Neural-network predictions for materials that may not exist (not first-principles results)

ML-DFT (r2SCAN) run on non-crystalline Si0.68Sc0.18La0.14O1.183N0.438 (remark: a learned potential made the glass) finished: formation energy = -2.6 eV/atom